Output of a DFT surrogate:

Within ML-r²SCAN, monoclinic TlCoF5 (C2/c) is found to have a Debye characteristic temperature from the first moment of the phonon spectrum of 461 K.
MnNi2Sr3 (Fmm2) was studied in ML-r²SCAN, where its Debye characteristic temperature from the first moment of the phonon spectrum equals 226 K.
monoclinic RbIn4AlSe8 (P21) was studied in ML-r2SCAN+rVV10, where its Debye characteristic temperature from the first moment of the phonon spectrum equals 270 K.
rhombohedral CaB2TeO6 (R-3) was studied in ML-r²SCAN, where its Debye characteristic temperature from the first moment of the phonon spectrum equals 957 K.
orthorhombic NbNiB2 (Pnma) was studied in ML-r²SCAN, where its Debye characteristic temperature from the first moment of the phonon spectrum equals 776 K.
K2LiFeF6 (Fm-3m) was studied in ML-r2SCAN+U, where its Debye characteristic temperature from the first moment of the phonon spectrum equals 467 K.
tetragonal AgIn4GaSe8 (P-42m) was studied in ML-r2SCAN+rVV10, where its Debye characteristic temperature from the first moment of the phonon spectrum equals 260 K.
tetragonal FeCoMnF6 (P42nm) was studied in ML-r2SCAN+U, where its Debye characteristic temperature from the first moment of the phonon spectrum equals 496 K.
cubic K3Li3Cr2F12 (Ia-3d) was studied in ML-r2SCAN+U, where its Debye characteristic temperature from the first moment of the phonon spectrum equals 564 K.
rhombohedral Ga3TcO6 (R3) was studied in ML-r²SCAN, where its Debye characteristic temperature from the first moment of the phonon spectrum equals 709 K.
monoclinic Ca3Sr2Si2N6 (C2/c) was studied in ML-r²SCAN, where its Debye characteristic temperature from the first moment of the phonon spectrum equals 715 K.
Within ML-r²SCAN, tetragonal BiRhSe (P43212) is found to have a Debye characteristic temperature from the first moment of the phonon spectrum of 284 K.
tetragonal NaSb2W4O16F (P-4) was studied in ML-r2SCAN+rVV10, where its Debye characteristic temperature from the first moment of the phonon spectrum equals 718 K.
Within ML-r2SCAN+rVV10, monoclinic CsAg2ICl2 (P21/m) is found to have a Debye characteristic temperature from the first moment of the phonon spectrum of 176 K.
triclinic BaCaRuBr2F6 (P-1) was studied in ML-r2SCAN+rVV10, where its Debye characteristic temperature from the first moment of the phonon spectrum equals 432 K.
Within ML-r2SCAN+U, monoclinic Na15Mn4ZnCO17 (C2/c) is found to have a Debye characteristic temperature from the first moment of the phonon spectrum of 625 K.
Within ML-r²SCAN, tetragonal Li4Al2GaSbSe8 (I-4) is found to have a Debye characteristic temperature from the first moment of the phonon spectrum of 372 K.
monoclinic SeOF2 (P21) was studied in ML-r2SCAN+rVV10, where its Debye characteristic temperature from the first moment of the phonon spectrum equals 614 K.
ScVSbO6 (C2/c) was studied in ML-r2SCAN+U, where its Debye characteristic temperature from the first moment of the phonon spectrum equals 756 K.
Within ML-r2SCAN+U, rhombohedral AlZr3F15 (R-3c) is found to have a Debye characteristic temperature from the first moment of the phonon spectrum of 614 K.
Within ML-r²SCAN, MnGeTe (Pca21) is found to have a Debye characteristic temperature from the first moment of the phonon spectrum of 257 K.
Within ML-r2SCAN+rVV10, trigonal CaSn2P2 (P-3m1) is found to have a Debye characteristic temperature from the first moment of the phonon spectrum of 323 K.
Within ML-r2SCAN+U, C2H10MoN2O10S2 (C2/c) is found to have a Debye characteristic temperature from the first moment of the phonon spectrum of 1920 K.
orthorhombic CaAlSn (Cccm) was studied in ML-r²SCAN, where its Debye characteristic temperature from the first moment of the phonon spectrum equals 302 K.
orthorhombic Ca2MnSi2 (Ibam) was studied in ML-r²SCAN, where its Debye characteristic temperature from the first moment of the phonon spectrum equals 381 K.
Within ML-r²SCAN, rhombohedral Mn3Al2Ni4Pt (R3m) is found to have a Debye characteristic temperature from the first moment of the phonon spectrum of 388 K.
FrCdTePS6 (P21/m) was studied in ML-r2SCAN+rVV10, where its Debye characteristic temperature from the first moment of the phonon spectrum equals 390 K.
cubic MnGe (P213) was studied in ML-r²SCAN, where its Debye characteristic temperature from the first moment of the phonon spectrum equals 313 K.
monoclinic Ca5FeSe6 (C2/m) was studied in ML-r2SCAN+rVV10, where its Debye characteristic temperature from the first moment of the phonon spectrum equals 289 K.
Ni5Ge2Pd10O19 (Pnnm) was studied in ML-r²SCAN, where its Debye characteristic temperature from the first moment of the phonon spectrum equals 688 K.
Ho(CO3)F (P21/c) was studied in ML-r²SCAN, where its Debye characteristic temperature from the first moment of the phonon spectrum equals 983 K.
Within ML-r²SCAN, monoclinic Na6Ca2Ce3MgS12 (C2/c) is found to have a Debye characteristic temperature from the first moment of the phonon spectrum of 339 K.